Task: estimate the ML-r²SCAN+rVV10 result for ZrIn₂Ga₄Ni₄Bi₈ (space group Cmmm).
Answer: −Re(ε)/Im(ε) at a wavelength of 633 nm 0.24

Q: What does ML-r2SCAN give for SrCo₄Si₂ (space group P4₂/mnm)?
A: The −Re(ε)/Im(ε) at a wavelength of 633 nm is 0.18.

Task: estimate the ML-r2SCAN result for MnIr3 (space group Pca21).
Answer: −Re(ε)/Im(ε) at a wavelength of 633 nm 0.13

Task: estimate the ML-r2SCAN result for La2SnSi3 (space group Imm2).
Answer: −Re(ε)/Im(ε) at a wavelength of 633 nm 0.27

Q: What does ML-r²SCAN+rVV10 give for Sb₉Te (space group Pmma)?
A: The −Re(ε)/Im(ε) at a wavelength of 633 nm is 1.55.

Q: What does ML-r2SCAN give for La2AgAl3Sn4 (space group P-4m2)?
A: The −Re(ε)/Im(ε) at a wavelength of 633 nm is 0.20.

Q: What does ML-r2SCAN give for Ru3Rh2Pt (space group C2/m)?
A: The −Re(ε)/Im(ε) at a wavelength of 633 nm is 0.91.

Q: What does ML-r2SCAN give for La₂Mg₄MnAu (space group Amm2)?
A: The −Re(ε)/Im(ε) at a wavelength of 633 nm is 0.36.

Q: What does ML-r2SCAN give for NiPdBi (space group F-43m)?
A: The −Re(ε)/Im(ε) at a wavelength of 633 nm is 0.25.

Task: estimate the ML-r2SCAN result for Sc5Co2 (space group C2/c).
Answer: −Re(ε)/Im(ε) at a wavelength of 633 nm 0.00

Task: estimate the ML-r2SCAN result for Ca₄Pt₂Mg₃ (space group C2/m).
Answer: −Re(ε)/Im(ε) at a wavelength of 633 nm 1.17

Q: What does ML-r2SCAN give for SrPd₃Ga₂ (space group P6/mmm)?
A: The −Re(ε)/Im(ε) at a wavelength of 633 nm is 0.66.

Q: What does ML-r2SCAN give for La₄RhFeGa₂ (space group P2/m)?
A: The −Re(ε)/Im(ε) at a wavelength of 633 nm is 0.10.

Task: estimate the ML-r2SCAN result for Ba₂Si₄Zn₃Sb (space group P4̄m2).
Answer: −Re(ε)/Im(ε) at a wavelength of 633 nm 0.00

Task: estimate the ML-r2SCAN result for AuBiSb (space group P2₁3).
Answer: −Re(ε)/Im(ε) at a wavelength of 633 nm 0.26

Task: estimate the ML-r2SCAN result for SrCu4Au2 (space group P42/mnm).
Answer: −Re(ε)/Im(ε) at a wavelength of 633 nm 0.67